Rough figures, taken from calculations and perturbed at random.

Within the approximate HSE06 + spin-orbit coupling approximation, the valence band offset of In0.8125Al0.1875As0.5P0.5 with respect to In0.5Ga0.5As for an In0.8125Al0.1875As0.5P0.5/Ga0.5In0.5As heterostructure, (001) orientation, at the in-plane lattice constant of InP takes the value -0.11 eV.
What does approximate HSE06 give for the binding energy (energy cost of separating the pair) for neutral defects of Ga_As-Si_As in gallium arsenide (GaAs)? about 0.5 eV.
The predicted energy with respect to the main interfacial site when replacing aluminum in the first atomic layer of In0.5Al0.5P for cadmium incorporated on aluminum, gallium or indium sites at the interface between In0.5Al0.5P and the In0.5Ga0.5P(001) substrate (1.55×10¹⁴ atoms/cm²), using approximate r2SCAN, is 0.12 eV.
The predicted binding energy (energy cost of separating the pair) for C_O^3+ + F_O^+ ⇌ (C_O-F_O)^4+ for C_O-F_O in α-alumina (R-3c, #167) (remark: C_O–F_O(+4) may not be converged), using approximate r2SCAN, is -0.7 eV.
Approximate HSE06 puts the dopant energy on the N sublattice deep inside GaN, relative to the primary interface site for the Al0.25Ga0.75N/GaN(0001) heterostructure with an interfacial N atom replaced by Bi (2.85×10¹⁴ atoms/cm²) at 0.04 eV.
The entry for Ni migration by the interstitial mechanism in SrTiO3 (I4/mcm, tetragonal, charge +2) (remark: At the highest saddle the closed shell isn't the lowest electronic state; If the spin changes on the way, to 2 unpaired electrons, the barrier in r2SCAN could be as low as 1.77 eV; If the spin changes on the way, to 2 unpaired electrons, the barrier in HSE06 could be as low as 1.78 eV) records the approximate r2SCAN migration energy (E_m) for three-dimensional transport as about 3.14 eV.
Estimated binding energy (energy cost of separating the pair) for N_O^+ + Li_i^+ ⇌ (N_O-Li_i)^2+ for N on O's site next to interstitial Li in monoclinic HfO2 (P21/c) (approximate HSE06): -0.1 eV.
For the binding energy (energy cost of separating the pair) for neutral defects of V_N-H_i in aluminum nitride (AlN), approximate HSE06 yields 3.54 eV.
With exchange and correlation described by approximate HSE06 + spin-orbit coupling, the conduction band offset of In0.125Al0.375Ga0.5Sb with respect to In0.25Al0.75As0.4375Sb0.5625 for an In0.25Al0.75As0.4375Sb0.5625/In0.125Al0.375Ga0.5Sb heterostructure, (001) orientation, at the in-plane lattice constant of GaSb is 0.14 eV.
With approximate r2SCAN, the binding energy (energy cost of separating the pair) for Ga_Hf^- + Mg_Hf^0 ⇌ (Ga_Hf-Mg_Hf)^- for Ga_Hf-Mg_Hf in ordered Hf0.5Zr0.5O2 (Pc, #7, ordered alloy) (remark: the host may rearrange around Ga_Hf–Mg_Hf(-1); the host may rearrange around Mg_Hf(0)) is 0.7 eV.
